Rough figures, taken from calculations and perturbed at random.

The approximate r2SCAN+rVV10 with HSE06 band edges result for the valence band lineup (ZrNI measured from HfNCl) of the 2D heterostructure HfNCl/ZrNI (remark: this method failed a lab check: barrier for holes) is about 2.05 eV.
The entry for F on O's site next to N on O's site in monoclinic ZrO2 (P21/c) records the approximate r2SCAN meta-GGA metastable (4+/3+) charge transition level above the VBM as about 0.45 eV.
Note that the approximate r2SCAN meta-GGA pairing energy (C_{Si} (q = 0) + N_{Si} (q = 0) ⇌ (C_{Si}-N_{Si}) (q = 0), energy released on pairing) for a carbon substitutional neighboring a nitrogen substitutional (CSi–NSi) in diamond cubic Si (Fd-3m) is 0.43 eV.
With the approximate HSE06 hybrid DFT functional, the metastable (2+/+) charge transition level below the CBM for a tungsten atom occupying a hafnium lattice site neighboring the oxygen self-interstitial (W_{Hf}–Oᵢ) in monoclinic HfO₂ (remark: W_Hf–O_i(+2) is lower with its parts further apart) works out to about 3.94 eV.
Going by approximate HSE06 with spin–orbit coupling, the valence band lineup (InAs measured from GaSb) for InAs/GaSb grown on GaSb(001) should be about -0.5 eV.
When interstitial carbon (Cᵢ) diffusion in β-Ga₂O₃ (4+ charge state) is treated with approximate r2SCAN meta-GGA, the upper limit of the migration energy within the (0 0 1) plane is about 2.22 eV.
Note that the approximate HSE06 hybrid DFT metastable (0/-) charge transition level above the VBM for a boron atom occupying a beryllium lattice site neighboring a missing oxygen atom (BBe–VO) in alpha-BeO (remark: B_Be–v_O can rearrange into a lower defect) is 6.7 eV.
The approximate r2SCAN meta-GGA data give the lowest energy found relative to the nearest-neighbour configuration for defects 4.35 Å apart in charge state -3 for a fluorine atom occupying an oxygen lattice site neighboring a missing hafnium atom (FO–VHf) in HfSiO₄ (I4₁/amd) as 1.3 eV.
With approximate r2SCAN+rVV10 with HSE06 band edges, the valence band lineup (BaGeF₆ measured from Ge₂As₂Te₅) for R-3m BaGeF6(11-20) on P-3m1 Ge2As2Te5(0001) is about -5.69 eV.
If you need the E_mig within the (0 0 1) plane for interstitial copper (Cuᵢ) diffusion in hexagonal La₂O₃ (1+ charge state), approximate HSE06 hybrid DFT gives about 0.57 eV.
With the approximate HSE06 hybrid DFT functional, the pairing energy (Fermi level at the conduction band minimum, energy released on pairing) for an indium atom occupying a hafnium lattice site neighboring a lanthanum atom occupying a hafnium lattice site (InHf–LaHf) in m-HfO₂ works out to about 0.00 eV.
For the pairing energy (neutral defects, energy released on pairing) for a calcium atom occupying a hafnium lattice site neighboring a niobium atom occupying a hafnium lattice site (CaHf–NbHf) in monoclinic HfO₂ (remark: the host may rearrange around Ca_Hf(0)), the approximate HSE06 hybrid DFT value is 2.78 eV.
For manganese sitting on gallium or indium sites where the In₀.₅Ga₀.₅As layer meets the underlying InP(001) (1.43 x 10^14 cm^-2), the approximate HSE06 hybrid DFT energy at the In site in bulk InP relative to the main interface site is about 0.15 eV.
Within approximate r2SCAN+rVV10 with HSE06 band edges, the valence band lineup (BiClTe measured from ZrNBr) for the 2D heterostructure ZrNBr/BiClTe (remark: this method failed a lab check: barrier for holes) comes to about 0.9 eV.
